Machine-learning estimates, not calculations

With ML-predicted HSE06, we obtain for S occupying one C site as a nearest neighbour of a single F interstitial in C (Fd-3m) a binding energy (positive if they attract) (S_C(0) + F_i(-1) → S_C–F_i(-1)) of 1.03 eV.